The following values are all machine-learning estimates of the named functional's results, rather than calculations or measurements. Some random noise has been added.

Based on surrogate HSE06 hybrid DFT, the complex binding energy (sum of the two neutral formation energies minus that of the neutral pair) for a complex of an added Ag atom on top of the layer and N on the Se sublattice at nearest-neighbour separation in single-layer MoSe2 is estimated at about 2.2 eV.
For one C atom in place of a host Si atom at the interface of PtSn on Si(111) (remark: an idealized interface), the interface segregation energy (referenced to the dopant inside the semiconductor, negative if the best interface site attracts it) at the surrogate r2SCAN meta-GGA level of theory is -0.95 eV.
Note on the vacancy-gold pair (V_Si–Au_i) in 4H-silicon carbide: association energy (positive means attraction) for neutral pair from neutral constituents with surrogate HSE06 hybrid DFT is 7.7 eV.
As for Sb on O's site next to Te on O's site in monoclinic ZrO2 (P21/c), the E_bind for neutral pair from neutral constituents (isolated defects minus complex) with surrogate HSE06 hybrid DFT comes out at about 0.9 eV.
The surrogate r2SCAN meta-GGA prediction for the solute segregation energy (energy with the dopant at its preferred interface site less that with it in the semiconductor) of substitutional Mg at the junction of Zr5Te4 and Si(001) (remark: an idealized interface) is about -2.92 eV.
For a selenium substitutional on oxygen complexed with a tin substitutional on yttrium in cubic yttrium oxide, the association energy (positive if bound) for neutral defects expected from surrogate HSE06 hybrid DFT is 0.9 eV.
Surrogate r²SCAN+rVV10 puts the work of separation (relaxed, with the impurity staying on whichever surface gives the lower energy) for the Ag(001)/SnO2(101) (rutile structure) junction incorporating 11.7 Ti atoms per square nanometre (remark: this method failed a lab check: a work of adhesion's change between two substrates) at 2.1 J/m2.
Surrogate HSE06 hybrid DFT predicts the binding energy (positive if they attract) (between neutral defects) for Mo on Ti's site next to interstitial Ta in rutile TiO2 (P42/mnm) to be about 2.0 eV.
Result for the Te-on-Si substitution at the interface between HfMo2 and Si(001) (remark: an idealized interface), surrogate r2SCAN meta-GGA level, interface segregation energy: about -2.6 eV.
Estimated binding energy (positive if they attract) (between neutral defects) for C on B's site next to interstitial Zr in cubic BAs (F-43m) (surrogate HSE06 hybrid DFT): about 0.9 eV.
The surrogate r2SCAN meta-GGA relaxed adhesion energy (work per area to split the interface, minimized over which surface keeps the impurity) for AlN(11-20) (wurtzite structure) coated with Re(0001), with 8.7 atoms of B per square nanometre at the boundary (remark: not checked against measurements) is 3.2 J/m2.
Density functional theory with surrogate r2SCAN meta-GGA puts the interface segregation energy for As substituting for Ge at the interface of HfGe on Ge(110) (remark: an idealized interface) at about -1.3 eV.
